ML-GGA-PBEsol predicts that Ti5Ge4N3 (R-3m) has an estimated bandgap of 0.00 eV.